Compound	Space group	Case	Theory	Result
Sr2Cu3Al	P4mm	-	ML-r2SCAN meta-GGA	interband part of Im ε(ω) at a photon energy of 2 eV 10
NbNi₂CoB	P4/mmm	-	ML-r2SCAN meta-GGA	solar absorptance αs (opaque) 43 %
Ce₂Ti₂SiO₉	C2/m	-	ML-r²SCAN+U	mdh* 23 m0
K2Na2Eu4Ta2O13	C2/c	-	ML-r²SCAN shifted to the HSE06 gap	estimated absorption threshold measured from the band-gap energy 0.00 eV
Sc₄Fe₇Ir₁₄PtRh₉Au	I4/mmm	-	ML-r2SCAN meta-GGA	Fermi-level density of states 0.68 per eV per atom
V₃Zn₃B₄Pb₃O₁₈	C2	-	ML-r²SCAN+U shifted to the HSE06 gap	direct absorption edge (α = 1 μm⁻¹) 3.2 eV
MgSeO₄·2H₂O	R3	evaluated at temperature T = 300 K	ML-r2SCAN meta-GGA	median phonon MFP for thermal transport 18 nm
Y2Co12As7	P-3	-	ML-r2SCAN meta-GGA	density of states at the Fermi energy 0.42 per eV per atom